Learned estimates of DFT results for materials that may not exist (not first-principles results).

We ran ML-r2SCAN on YMgGaSe₄ (Cm) and found that its effective mass of holes is 0.87 m0.
We ran ML-r2SCAN+rVV10 on Sr₂ICl₃ (Amm2) and found that its effective mass of holes is 1.65 m0.
We ran ML-r2SCAN on CaCdOS (P3m1) and found that its effective mass of holes is 1.29 m0.
When Te9H16O5Ti2 (C2/c) is calculated with ML-r2SCAN+rVV10, the effective mass of holes is 1.27 m0.
We ran ML-r2SCAN+U on LaYMo3O10 (Cm) and found that its effective mass of holes is 3.00 m0.
We ran ML-r2SCAN on NaLiY₂F₈ (Cmcm) and found that its effective mass of holes is 6.6 m0.
When La₃ScB₃RhO₁₂ (P1) is calculated with ML-r2SCAN, the effective mass of holes is 9.7 m0.
We ran ML-r2SCAN on AlCu₂Te₆SBr₃ (Pmna) and found that its effective mass of holes is 2.03 m0.
We ran ML-r2SCAN+rVV10, without spin-orbit coupling, averaged at 300 K, over all directions on ErScTe₃ (R3m) and found that its average hole effective mass is 0.36 m0.
When C₁₅H₁₈N₂O₃ (P1̄) is calculated with ML-r2SCAN+rVV10, the effective mass of holes is 9.9 m0.
We ran ML-r2SCAN+rVV10 on Tl₂PtI₂Cl₄ (I4/mmm) and found that its effective mass of holes is 1.21 m0.
When CdPt₃O₇ (R3̄) is calculated with ML-r2SCAN, the effective mass of holes is 4.0 m0.
When LiPbCuO4 (P21/m) is calculated with ML-r2SCAN+rVV10, the effective mass of holes is 2.72 m0.
We ran ML-r2SCAN on NaHoTi₂O₆ (Pmn2₁) and found that its effective mass of holes is 3.3 m0.
When AgMoSbO₆ (P4₂/mmc) is calculated with ML-r2SCAN+U, the effective mass of holes is 2.39 m0.
When MoTeO6 (R-3) is calculated with ML-r2SCAN, the effective mass of holes is 2.96 m0.
We ran ML-r2SCAN+U on Ni₂O₂F₃ (P1̄) and found that its effective mass of holes is 4.9 m0.
When BaCaTi₂O₆ (P2₁) is calculated with ML-r2SCAN, the effective mass of holes is 2.55 m0.
We ran ML-r2SCAN on Ca₃Lu₂Si₃O₁₂ (Ia3̄d) and found that its effective mass of holes is 4.2 m0.
We ran ML-r2SCAN on KErP4O12 (P21) and found that its effective mass of holes is 13.7 m0.
When Ni₆OF₁₁ (P1) is calculated with ML-r2SCAN+U, the effective mass of holes is 9.7 m0.
We ran ML-r2SCAN+U+rVV10 on K₂WCl₄F₂ (C2/m) and found that its effective mass of holes is 8.6 m0.
We ran ML-r2SCAN+rVV10 on NaInSeS (I2₁2₁2₁) and found that its effective mass of holes is 0.93 m0.
We ran ML-r2SCAN+rVV10 on Cs4CuAuAs2 (C2/m) and found that its effective mass of holes is 1.56 m0.